These calculated values have been blurred a little, so none is exact

Calculations on Al on Hf's site next to F on O's site in monoclinic HfO2 (space group P21/c) with approximate HSE06 (remark: the host may rearrange around Al_Hf–F_O(+2)) yield a +2/+1 level relative to the VBM of -0.05 eV.